Properties predicted by machine learning for materials that may not exist:

1. Al [P6₃/mmc], dilute Au impurity: ML-DFT (r2SCAN) heat of solution from its element -0.4 eV